Surrogate-model predictions

At the ML-r²SCAN+rVV10 level, Pnma HfSi(110) on P63/mmc Be(10-11) shows an ideal work of separation (W_sep) of 2.58 J/m^2.
At the ML-r²SCAN+rVV10 level, orthorhombic Ag3Sn (001) on tetragonal ScPO4 (110) (remark: this method failed a lab check: work of separation) shows an ideal work of separation (W_sep) of 0.38 J/m^2.
At the ML-r²SCAN+rVV10 level, monoclinic La2SiO5 (10-1) on orthorhombic Sr3GeO (100) shows an ideal work of separation (W_sep) of 0.89 J/m^2.
At the ML-r²SCAN+rVV10 level, tetragonal Sr3Ti2O7 (001) on cubic MnSe (100) shows an ideal work of separation (W_sep) of 1.22 J/m^2.
According to ML-r²SCAN+rVV10, orthorhombic Cu3Sn (100) on tetragonal TiAl (101) has an ideal work of separation (W_sep) of 3.31 J/m^2.
According to ML-r²SCAN+rVV10, hexagonal Ti2AlN (0001) on orthorhombic BaCu2S2 (101) (remark: this method failed a lab check: work of separation) has an ideal work of separation (W_sep) of 3.02 J/m^2.
According to ML-r²SCAN+rVV10, tetragonal Pt2Si (100) on cubic CaS (100) (remark: this method failed a lab check: work of separation) has an ideal work of separation (W_sep) of 1.02 J/m^2.
At the ML-r²SCAN+rVV10 level, cubic HfN (100) on cubic NdTe (100) shows an ideal work of separation (W_sep) of 1.17 J/m^2.
According to ML-r²SCAN+rVV10, monoclinic HfTe3 (001) on hexagonal Mn5Ge3 (10-10) has an ideal work of separation (W_sep) of 0.97 J/m^2.
According to ML-r²SCAN+rVV10, cubic ScSe (100) on cubic LiI (100) (remark: this method failed a lab check: work of separation) has an ideal work of separation (W_sep) of 0.26 J/m^2.
At the ML-r²SCAN+rVV10 level, P63/mmc RhTe(10-11) on Immm K2PtS2(011) (remark: this method failed a lab check: work of separation) shows an ideal work of separation (W_sep) of 0.55 J/m^2.
At the ML-r²SCAN+rVV10 level, I4/mmm OsAl2(001) on R-3m RbLaS2(0001) shows an ideal work of separation (W_sep) of 0.16 J/m^2.